# Predictions of a model fitted to DFT for known or invented materials (not first-principles results)

film of Ni(111) on W5Si3-type Mo5Si3(101) by ML-r²SCAN+rVV10 (remark: this method failed a lab check) → work of separation W_sep 4.4 J m-2
film of Fe(110) on orthorhombic perovskite-type LaScO3(010) by ML-r²SCAN+rVV10 (remark: this method failed a lab check) → work of separation W_sep 1.8 J m-2